Estimated by a model fitted to DFT

wurtzite GaN in P63mc, complex of substitutional Mo on the Ga sublattice and Sc substituting for Ga | ML-predicted HSE06 (remark: shallow levels aren't counted) | (+3/+2) level measured from the valence band maximum 0.81 eV